Machine-learning estimates, not calculations

ML-estimated r²SCAN+rVV10 run on hexagonal Ru₇B₃(101̄0) deposited on hexagonal La₁₀Si₈O₃(101̄0) finished: work of separation = 3.46 J/m²
ML-estimated r²SCAN+rVV10 run on hexagonal Nb₃S₄(101̄0) deposited on hexagonal YGa₂(101̄1) finished: work of separation = 1.53 J/m²
ML-estimated r²SCAN+rVV10 run on tetragonal TiAl₃(001) deposited on rhombohedral CaUO₄(011̄2) (remark: this method failed a lab check: work of separation) finished: work of separation = 2.2 J/m²
ML-estimated r²SCAN+rVV10 run on tetragonal NbP(101) deposited on orthorhombic Na₂PtO₂(010) (remark: this method failed a lab check: work of separation) finished: work of separation = 1.32 J/m²